ML estimates for real and hypothetical materials (not simulated directly)

We ran an ML model of the study of adsorption in HSE06+D4 (starting from r²SCAN's structures) on the (0 1 1) face of Ir3Ba2As (Pmma, No. 51) and found that its adsorption energy of S by HSE06+D4 is -2.84 eV.
We ran ML-r²SCAN+rVV10 on C24H28WN8PrS4 (I-4, No. 82) and found that its hole mass is 20.9 m_e.
We ran ML-r²SCAN with HSE06 band edges on YSb on BAs(001) (remark: this method failed a lab check) and found that its electron barrier is 1.24 eV.
We ran ML-r²SCAN+D3 on a-Ga5Ge20Se47Te28 (remark: a learned potential made the glass) and found that its formation energy is -0.12 eV/atom.
When GaNi2Si3 (C222_1, No. 20) is calculated with ML-r2SCAN meta-GGA, the shear modulus is 91 GPa.
We ran ML-r²SCAN+rVV10 on As4S4 (I-42m, No. 121) and found that its electron effective mass is 0.91 electron masses.
When F vacancy in Mg3Al2F12 (Pnnm) is calculated with ML-DD-RSH-CAM (remark: further charges may be stable), the transition level above valence band (0/-1) is 9.34 eV.
We ran ML-r2SCAN meta-GGA on CuV7 (Im-3m, No. 229) and found that its shear modulus is 45.4 GPa.
We ran ML-r²SCAN+rVV10 on RhY4Se2 (Cmcm, No. 63) and found that its plasma frequency is 2.24 eV.
When the (1 3 3) face of Ir5La2B4 (Fmmm, No. 69) is calculated with ML-r2SCAN meta-GGA, the surface energy is 1.90 J/m².
We ran ML-r²SCAN+rVV10 on GaAlCa2O8 (P2_1/m, No. 11) and found that its predicted band gap is 3.39 eV.
When a-Ge19S36Sb45 is calculated with ML-r²SCAN+D3 (remark: a learned potential made the glass), the predicted gap without tail states is 1.23 eV.
We ran ML-r²SCAN+rVV10 on TeAs4Se8S (P1) and found that its bulk modulus is 16.2 GPa.
We ran ML-r²SCAN+rVV10 with HSE06 band edges on I-4 Zr3Te(110) on Fd-3m Ge(111), fit 2 (remark: this method failed a lab check) and found that its electron barrier is 0.45 eV.
We ran ML-r2SCAN meta-GGA on Mn and Zr on each other's sites in La2MnZrS6 (P21/c) (charge: 0) and found that its energy to exchange two nearby atoms is 0.60 eV.
When a PdZn/α-Ga2O3 (0001) Schottky contact is calculated with ML-r²SCAN with HSE06 band edges (remark: this method failed a lab check), the electron barrier is 1.36 eV.